ML-r2SCAN+rVV10 gives Pd$_{3}$B(001) (Pnma)/RbCl(110) (Fm$\bar{3}$m) (remark: this method failed a lab check) an ideal work of separation of 0.60 J m-2.

ML-r2SCAN+rVV10 gives GaP(110) (F$\bar{4}$3m)/CdP$_{2}$(110) (Pna2$_{1}$), lattice match 3 (remark: this method failed a lab check) an ideal work of separation of 0.92 J m-2.

ML-r2SCAN+rVV10 predicts that CaF$_{2}$(111) (Fm$\bar{3}$m)/Cu(111) (Fm$\bar{3}$m) (remark: this method failed a lab check) has an ideal work of separation of 0.63 J m-2.

ML-r2SCAN+rVV10 gives VN(100) (Fm$\bar{3}$m)/NaCl(100) (Fm$\bar{3}$m) (remark: this method failed a lab check) an ideal work of separation of 0.42 J m-2.

ML-r2SCAN+rVV10 gives MgAu(100) (Pm$\bar{3}$m)/ThSe(100) (Fm$\bar{3}$m) (remark: this method failed a lab check) an ideal work of separation of 1.68 J m-2.

ML-r2SCAN+rVV10 gives LaS(100) (Fm$\bar{3}$m)/RhSi(100) (P2$_{1}$3) (remark: this method failed a lab check) an ideal work of separation of 1.91 J m-2.

ML-r2SCAN+rVV10 predicts that TbTe(100) (Fm$\bar{3}$m)/SrTe(100) (Fm$\bar{3}$m) (remark: this method failed a lab check) has an ideal work of separation of 0.55 J m-2.

ML-r2SCAN+rVV10 gives I41md NbAs(001) on P63/mmc MoTe2(0001) (remark: this method failed a lab check) an ideal work of separation of 1.72 J m-2.

ML-r2SCAN+rVV10 gives TiW(111) (Fd$\bar{3}$m) [bcc (111)]/Ti$_{5}$Si$_{3}$(0001) (P6$_{3}$/mcm) (remark: this method failed a lab check) an ideal work of separation of 5.35 J m-2.

ML-r2SCAN+rVV10 predicts that Li$_{2}$S(111) (Fm$\bar{3}$m)/GeO$_{2}$(10$\bar{1}$0) (P3$_{1}$21) (remark: this method failed a lab check) has an ideal work of separation of 1.38 J m-2.

ML-r2SCAN+rVV10 predicts that P-3m1 MgCl2(0001) on P63/mmc Al5C3N(0001) (remark: this method failed a lab check) has an ideal work of separation of 0.24 J m-2.

ML-r2SCAN+rVV10 gives Pm-3m NiAl(110) on Fm-3m BaF2(111) (remark: this method failed a lab check) an ideal work of separation of 0.66 J m-2.

ML-r2SCAN+rVV10 predicts that Fm-3m VH2(111) on I-4 Zr3Te(100) (remark: this method failed a lab check) has an ideal work of separation of 2.32 J m-2.

ML-r2SCAN+rVV10 gives BaS(100) (Fm$\bar{3}$m)/CaGeO$_{3}$(11$\bar{1}$) (C2/c) (remark: this method failed a lab check) an ideal work of separation of 0.61 J m-2.

ML-r2SCAN+rVV10 gives ZnO(0001)A (P6$_{3}$mc)/InP(111)A (F$\bar{4}$3m), lattice match 3 (remark: this method failed a lab check) an ideal work of separation of 2.72 J m-2.

ML-r2SCAN+rVV10 predicts that In(101) (I4/mmm)/VH$_{2}$(111) (Fm$\bar{3}$m) (remark: this method failed a lab check) has an ideal work of separation of 1.14 J m-2.

ML-r2SCAN+rVV10 gives Ta$_{2}$C(01$\bar{1}$1) (P$\bar{3}$m1)/SnSe(010) (Cmcm) (remark: this method failed a lab check) an ideal work of separation of 1.55 J m-2.

ML-r2SCAN+rVV10 predicts that InGaP$_{2}$(112) (P$\bar{4}$m2) [zincblende (110)]/TlBiTe$_{2}$(0001) (R$\bar{3}$m) (remark: this method failed a lab check) has an ideal work of separation of 0.33 J m-2.

ML-r2SCAN+rVV10 gives Fm-3m LiI(100) on Fm-3m LiF(100) (remark: this method failed a lab check) an ideal work of separation of 0.20 J m-2.

ML-r2SCAN+rVV10 gives Li(110) (Im$\bar{3}$m)/HfB$_{2}$(11$\bar{2}$0) (P6/mmm), lattice match 3 (remark: this method failed a lab check) an ideal work of separation of 2.84 J m-2.

ML-r2SCAN+rVV10 gives ScAl$_{3}$(111) (Pm$\bar{3}$m)/Ir$_{3}$Si$_{4}$(100) (Pnma) (remark: this method failed a lab check) an ideal work of separation of 2.87 J m-2.

ML-r2SCAN+rVV10 gives I4/mmm Ca4As2O(101) on I-42m Cu2ZnGeS4(001) (remark: this method failed a lab check) an ideal work of separation of 1.25 J m-2.

ML-r2SCAN+rVV10 predicts that NbSe$_{2}$(0001) (P6$_{3}$/mmc)/Zr$_{3}$GeO$_{8}$(001) (I$\bar{4}$2m) (remark: this method failed a lab check) has an ideal work of separation of 0.37 J m-2.

ML-r2SCAN+rVV10 gives BiOBr(001) (P4/nmm)/NiS(001) (P4$_{2}$/m) (remark: this method failed a lab check) an ideal work of separation of 0.38 J m-2.

ML-r2SCAN+rVV10 gives Nb$_{3}$B$_{4}$(001) (Immm)/GaS(0001) (P6$_{3}$/mmc) (remark: this method failed a lab check) an ideal work of separation of 1.66 J m-2.

ML-r2SCAN+rVV10 gives Pd$_{3}$S(001) (Cmcm)/Ba$_{5}$Nb$_{4}$O$_{15}$(0001) (P$\bar{3}$m1) (remark: this method failed a lab check) an ideal work of separation of 1.03 J m-2.

ML-r2SCAN+rVV10 predicts that TiAl(001) (P4/mmm)/ZrS$_{2}$(0001) (P$\bar{3}$m1) (remark: this method failed a lab check) has an ideal work of separation of 2.73 J m-2.

ML-r2SCAN+rVV10 gives KNiF$_{3}$(100) (Pm$\bar{3}$m)/RbCl(100) (Fm$\bar{3}$m) (remark: this method failed a lab check) an ideal work of separation of 0.64 J m-2.

ML-r2SCAN+rVV10 predicts that P42/mnm V8N(100) on Fm-3m PaAs(100) (remark: this method failed a lab check) has an ideal work of separation of 3.42 J m-2.

ML-r2SCAN+rVV10 gives LuMg(100) (Pm$\bar{3}$m)/RuAl(110) (Pm$\bar{3}$m) (remark: this method failed a lab check) an ideal work of separation of 3.56 J m-2.

ML-r2SCAN+rVV10 gives AgInSe$_{2}$(110) (I$\bar{4}$2d)/Cu$_{2}$CdGeTe$_{4}$(110) (I$\bar{4}$2m), lattice match 2 (remark: this method failed a lab check) an ideal work of separation of 0.62 J m-2.

ML-r2SCAN+rVV10 predicts that PbBr$_{2}$(001) (Pnma)/Tc(10$\bar{1}$1) (P6$_{3}$/mmc) (remark: this method failed a lab check) has an ideal work of separation of 1.26 J m-2.